Machine-learning estimates (not calculations)

ML-r²SCAN+rVV10 run on Hf₀.₄₅P₀.₃₂Ta₀.₂₃O₂.₂₈ glass (remark: a learned potential made the glass) finished: mass per unit volume = 6.3 g cm⁻³
ML-r²SCAN run on Rh5IrIn6 (P2/m) finished: intraband plasma frequency = 4.7 eV
ML-r²SCAN run on Ba₂Sc₈Zn₂₅In₂Pt₂ (Cm) finished: intraband plasma frequency = 2.5 eV
ML-r²SCAN+rVV10 run on Si₀.₅₅La₀.₄₅O₁.₇₈ glass (remark: a learned potential made the glass) finished: energy of formation = -3.4 eV per atom